These calculated values have been blurred a little, so none is exact

orthorhombic Si2N2O, 1NN complex of a vacancy on the O sublattice with substitutional N on the O site by approximate HSE06 -> energy gain upon N_O(0) + v_O(+1) → N_O–v_O(+1) 0.92 eV